Learned estimates of DFT results for materials that may not exist.

Sr2AgZn3 [Fmmm, #69] was studied in ML-r²SCAN, where its intraband plasma frequency equals 5.03 eV.